Predictions of a model fitted to DFT for real and hypothetical materials (not calculations):

1. ordered Ba0.75Ca0.25Te (Cmmm, orthorhombic): ML-r2SCAN and r2SCAN+rVV10 sub-gap reflectivity R 0.162
2. LaNiF5 (C2/c, monoclinic): ML-r2SCAN+U and HSE06 sub-gap reflectivity R 0.0367
3. Na2BiVO6 (R-3): ML-PBEsol+U sub-gap reflectivity R 0.209
4. Gd2Te2Se (P-3m1, trigonal): ML-hybrid DFT (HSE06) sub-gap reflectivity R 0.228
5. KBO2 (potassium metaborate) (I-42d, tetragonal): ML-DFT (r2SCAN) sub-gap reflectivity R 0.0576
6. Li4ZnN3H3 (C2/m, monoclinic): ML-r2SCAN and r2SCAN+rVV10 sub-gap reflectivity R 0.091
7. KHoMgF6 (P21/m, monoclinic): ML-DFT (r2SCAN) sub-gap reflectivity R 0.0342
8. AlWO4Cl (P-1, triclinic): ML-hybrid DFT (HSE06) sub-gap reflectivity R 0.072
9. CaMgHf2N4 (Cmcm): ML-hybrid DFT (HSE06) sub-gap reflectivity R 0.197
10. Mn4GeSeO11 (Fddd, orthorhombic): ML-hybrid DFT (HSE06) sub-gap reflectivity R 0.138
11. Cs4K2O3 (Pmn21, orthorhombic): ML-hybrid DFT (HSE06) sub-gap reflectivity R 0.082
12. Ca2CuZr2O7 (P-421m, tetragonal): ML-hybrid DFT (HSE06) sub-gap reflectivity R 0.107